Surrogate-model predictions for materials that may not exist

With ML-r2SCAN+rVV10, we obtain for SrSON₂ in Pnma an estimated VBM–CBM gap of 4.54 eV.
Calculations on a-Si–Ba–O–N (36.7 at.% Si, 3.2 at.% Ba, 27 at.% O and 33.1 at.% N) with ML-r2SCAN+rVV10 (remark: a learned potential made the glass) yield a formation energy per atom (E_form) of -1.87 eV atom⁻¹.
With ML-r2SCAN, we obtain for Au₂SrGeS in I4mm a ΔEf of -0.75 eV atom⁻¹.
With ML-r2SCAN, we obtain for a Ni₂Sr₃Ge₄(100) slab in C2/m a surface energy per unit area of 0.93 J/m2.
Calculations on a Ga₂₄Ge₅SiO₄₈(001) slab in P2/m (from the bulk band edges) with ML-r2SCAN yield an IP of 8.51 eV.
Calculations on B1 NaI(100) on tetragonal ZrO₂(001) with ML-r2SCAN+rVV10 with HSE06 band edges yield a VBO (NaI relative to ZrO₂) of 2.36 eV.
With ML-r2SCAN, we obtain for Ni₂Co in R3̄m a bare plasma frequency ωpl of 7.00 eV.
Calculations on a neutral Nb vacancy in Y5Nb3S in P63/mcm (Nb-rich) with ML-r2SCAN yield a formation energy E_f of 1.22 eV.
Calculations on Pb(111) bonded to HfSiO₄(101) with ML-r2SCAN+rVV10 (remark: this method failed a lab check) yield a work of separation of 0.67 J/m2.
With an ML model of a dielectric-dependent hybrid + spin-orbit coupling, we obtain for a KNbO₃/SrHfO₃ heterostructure, coherently strained to (001)-oriented Ba₀.₅Sr₀.₅Zr₀.₅Ti₀.₅O₃ (remark: this method failed a lab check) a CBO (SrHfO₃ relative to KNbO₃) of 3.01 eV.
Calculations on the Al(Sn) alloy at 550 K with ML-r2SCAN yield a free energy change per solute atom on segregation from the bulk to grain boundaries of -0.67 eV.
With ML-HSE06, we obtain for Sn₄Ir₃RhLi₂ in P4̄m2 an estimated VBM–CBM gap of 0.00 eV.
With ML-r2SCAN+rVV10 with HSE06 band edges, we obtain for phosphorus-site carbon (C_P) in In₂SrP₂ in P6₃/mmc (in the growth that favours it most) (remark: further charges may be stable) a formation energy ΔEf with the Fermi level at the center of the bandgap of 1.84 eV.
With ML-r2SCAN+rVV10, we obtain for a Ce₅N₄Cl(100) slab in C2/m a surface energy per unit area of 0.91 J/m2.
With ML-r2SCAN, we obtain for the Cu(Hf) alloy at 750 K a free energy change per solute atom on segregation from the bulk to grain boundaries of -0.83 eV.
With ML-r2SCAN, we obtain for VHf₆As₂ in P6̄2m an estimated VBM–CBM gap of 0.00 eV.
With ML-r2SCAN+rVV10 with HSE06 band edges, we obtain for Na on Cd's site in CdZnSe2 in P-4m2 (in the growth that favours it most) (remark: further charges may be stable) a formation energy ΔEf with the Fermi level at the center of the bandgap of 0.52 eV.
Calculations on interstitial sulfur (Sᵢ) in Sn₃Cu₅Sc₅Se₄S₉ in P1̄ with ML-r2SCAN with HSE06 band edges (remark: further charges may be stable) yield a trap level Et − Ev (+1/0) of 0.17 eV.
With ML-PBEsol, we obtain for a V₃Hf₄(112̄0) slab in R3̄m an electron work function of 4.20 eV.
With ML-r2SCAN, we obtain for AgRb₃CO₃ in P6₃/mmc an estimated VBM–CBM gap of 1.36 eV.
Calculations on C₁₂H₁₉NO₇ in P2₁ with ML-r2SCAN yield an average linear thermal expansion coefficient at 300 K of 23.6 10⁻⁶/K.
With ML-r2SCAN+rVV10, we obtain for a-Ta–Mg–Zr–O (21.7 at.% Ta, 6.4 at.% Mg, 3.8 at.% Zr and 68.2 at.% O) (remark: a learned potential made the glass) a modulus of elasticity of 103 GPa.
Calculations on a-Ti–Si–O–N (21.9 at.% Ti, 16.5 at.% Si, 30.8 at.% O and 30.8 at.% N) with ML-r2SCAN+rVV10 (remark: a learned potential made the glass) yield a material density of 3.54 g/cm3.
With ML-r2SCAN, we obtain for V4Ru2Ti3 in P-3m1 an estimated VBM–CBM gap of 0.00 eV.